| Compound | Theory | Remark | Predicted Tauc gap [eV] |
|---|---|---|---|
| (ZrO2)0.85(HfO2)0.15 glass | ML-r²SCAN with HSE06's shift | a learned potential made the glass; this method failed a lab check | 5.08 |
| 65.2Al2O3·26.1SiO2·8.7B2O3 glass | ML-r²SCAN with HSE06's shift | a learned potential made the glass; this method failed a lab check | 5.96 |
| amorphous Al49Zr42La9 oxide | ML-r²SCAN with HSE06's shift | a learned potential made the glass; this method failed a lab check | 5.46 |
| Hf0.73Mg0.27O1.603N0.084 glass | ML-r²SCAN with HSE06's shift | a learned potential made the glass; this method failed a lab check | 4.80 |
| In15Sb7S78 glass | ML-r²SCAN with HSE06's shift | a learned potential made the glass; this method failed a lab check | 1.79 |
| 68.1Ta2O5·31.9ZrO2 glass | ML-r²SCAN with HSE06's shift | a learned potential made the glass; this method failed a lab check | 4.69 |
| amorphous P18Se54S28 | ML-r²SCAN with HSE06's shift | a learned potential made the glass; this method failed a lab check | 1.79 |
| 77.7SiO2·16SrO·6.4Al2O3 glass | ML-r²SCAN with HSE06's shift | a learned potential made the glass; this method failed a lab check | 6.74 |